Please note that all values here are machine-learned estimates of the indicated method's results, not actual calculations or measurements. Some random noise has been added.

Modelling Nb at an interstitial site at the interface of Ni3Ge on Ge(001) (remark: an idealized interface) with surrogate r2SCAN, one finds that the interface segregation energy (referenced to the dopant inside the semiconductor, negative if the best interface site attracts it) is -2.90 eV.
Method: surrogate r2SCAN; property: energy of segregation (dopant at the optimal interface site minus dopant in the semiconductor); structure: a single Ru interstitial at the interface that Ge(110) forms with MoSi2 (MoSi2 type) (remark: an idealized interface); value: -2.40 eV.
System: B at an interstitial site in the interfacial region of ZrSi/Si(110) (remark: an idealized interface); functional: surrogate r2SCAN; interface segregation energy (referenced to the dopant inside the semiconductor, negative if the best interface site attracts it): -3.1 eV.
For a single C interstitial sitting between the C49-TiSi2 film and the Ge(111) surface (remark: an idealized interface), the surrogate r2SCAN dopant segregation energy is -3.5 eV.
For reference, the surrogate r2SCAN segregation energy per atom (most stable interface position minus a position inside the semiconductor) for one C atom in an interstitial position at the interface between Co and Ge(110) (remark: an idealized interface) is -3.69 eV.
Surrogate r2SCAN segregation energy per dopant atom for substitutional Sb on the Ge site at the Ge(111) face beneath a layer of CoSi2 (remark: an idealized interface): -1.1 eV.
What does surrogate r2SCAN give for the interface segregation energy (lowest-energy interface site minus semiconductor bulk site) of a substitutional Sb atom at the boundary between SiGe(001) and a film of Tm (remark: an idealized interface)? -1.14 eV.
Entry for Sn on a host lattice site at the interface between TiNi2Ga (relaxed from COD 1522461) and Si(111) (remark: an idealized interface): surrogate r2SCAN dopant segregation energy (positive if the dopant prefers the semiconductor interior to every interface site) = -0.4 eV.
Within the surrogate r2SCAN approximation, the segregation energy (negative when the best interface site is more stable than a site inside the semiconductor) for an extra Zn atom between lattice sites where Rh meets SiGe(001) (remark: an idealized interface) takes the value about -2.4 eV.
For the dopant segregation energy (best interface site relative to the semiconductor interior, negative if the interface is preferred) of the amorphous ZrO1.71N0.19/SiGe3(001) heterointerface hosting a substitutional B atom (remark: an idealized interface; a learned potential made the glass), surrogate r2SCAN yields -0.42 eV.
The short answer is that the surrogate r2SCAN bulk-to-interface segregation energy for an interface between NiSb and Si(001) containing Ga at a site normally held by Si (remark: an idealized interface) is -1.1 eV.
For reference, the surrogate r2SCAN best-site segregation energy (interface minus semiconductor interior) for the Co interstitial at the junction of Nb3Rh (relaxed from COD 1538197) and Si(110) (remark: an idealized interface) is about -2.21 eV.
The surrogate r2SCAN functional places the best-site segregation energy for a single F interstitial in the interfacial region of ZrGe2/Si(001) (remark: an idealized interface) at -1.87 eV.
Going by surrogate r2SCAN, the bulk-to-interface transfer energy (dopant energy at the best interface site minus that in the semiconductor) for Mg occupying one Si site at an interface site in the LaGe/Si(111) stack (remark: an idealized interface) should be -2.54 eV.
The surrogate r2SCAN number for the segregation energy (energy change on moving the dopant from inside the semiconductor to its most stable interface site) of a single Ga atom replacing Si at the junction of Re (hcp) and SiGe(001) (remark: an idealized interface) is 0.0 eV.
Surrogate r2SCAN | a single Co interstitial at the interface of Sc2Pt (relaxed from COD 2106085) on Si(001) (remark: an idealized interface) | dopant segregation energy | about -1.8 eV
